Estimates for ideal, clean interfaces

* Sb2TeSe2(0001) covered by AgInS2(101): ML-estimated r2SCAN+rVV10 work of separation 0.29 J/m²
* SrMg2Sb2(0001) covered by CaZn2P2(0001): ML-estimated r2SCAN+rVV10 work of separation 0.89 J/m²
* Ba3As2O8(0001) covered by BaNbO3(110): ML-estimated r2SCAN+rVV10 (remark: this method failed a lab check: work of separation) work of separation 0.65 J/m²
* PdCu3(100) covered by LaTe(100): ML-estimated r2SCAN+rVV10 work of separation 2.13 J/m²
* Ca3Ti2O7(110) covered by Hf3Te2(001): ML-estimated r2SCAN+rVV10 (remark: this method failed a lab check: work of separation) work of separation 0.4 J/m²
* TiAl(101) on MoSi-ended Mo3Si(001) (A15 structure): ML-estimated r2SCAN+rVV10 (remark: this method has passed no lab check, and failed one on pairs that react) work of separation 3.8 J/m²
* Cu2HgSiS4(110) covered by Nb2B3(010): ML-estimated r2SCAN+rVV10 (remark: this method failed a lab check: work of separation) work of separation 2.24 J/m²
* CaTi2O4(021) covered by Ni3Ge(110): ML-estimated r2SCAN+rVV10 work of separation 3.66 J/m²
* SiC(110) [F-43m] covered by ZrSi2(010): ML-estimated r2SCAN+rVV10 (remark: this method failed a lab check: work of separation) work of separation 2.94 J/m²
* Hf2N2S(0001) covered by LaGa2(0001): ML-estimated r2SCAN+rVV10 (remark: this method failed a lab check: work of separation) work of separation 1.98 J/m²
* cubic SrZrO3(100) covered by TaN(11-20) [P-62m]: ML-estimated r2SCAN+rVV10 (remark: this method failed a lab check: work of separation) work of separation 1.67 J/m²
* I4/mmm TiAl3(112) on Fm-3m Ac(100): ML-estimated r2SCAN+rVV10 work of separation 1.95 J/m²
* YNiSb(100) covered by Tc(10-10): ML-estimated r2SCAN+rVV10 (remark: this method failed a lab check: work of separation) work of separation 2.79 J/m²
* Pm-3m FeNi3(100) on R-3m UO2F2(0001): ML-estimated r2SCAN+rVV10 (remark: this method failed a lab check: work of separation) work of separation 1.3 J/m²
* Pnma Ni3B(010) on Pm-3m PdCu3(111): ML-estimated r2SCAN+rVV10 work of separation 4.04 J/m²
* Fd-3m Bi2Ir2O7(100) on Fm-3m NbC(100): ML-estimated r2SCAN+rVV10 work of separation 1.82 J/m²
* CdAs2O6(10-11) covered by NiSi2(111): ML-estimated r2SCAN+rVV10 (remark: this method failed a lab check: work of separation) work of separation 2.02 J/m²
* C40-type NbSi2(0001) covered by Bi(0001): ML-estimated r2SCAN+rVV10 (remark: this method has passed no lab check, and failed one on pairs that react) work of separation 1.29 J/m²
* PbSe(100) covered by Ru(0001): ML-estimated r2SCAN+rVV10 (remark: this method failed a lab check: work of separation) work of separation 1.96 J/m²
* NbIr3(100) covered by Sc3InN(100): ML-estimated r2SCAN+rVV10 work of separation 4.64 J/m²
* Ca(100) covered by TiRu(100): ML-estimated r2SCAN+rVV10 work of separation 2.46 J/m²
* MgSc2S4(110) covered by BiAlO3(11-20): ML-estimated r2SCAN+rVV10 work of separation 1.46 J/m²
* CuSe2(001) covered by TiGe2(111): ML-estimated r2SCAN+rVV10 work of separation 1.21 J/m²
* AuSn(10-10) covered by RuO2(101): ML-estimated r2SCAN+rVV10 work of separation 1.38 J/m²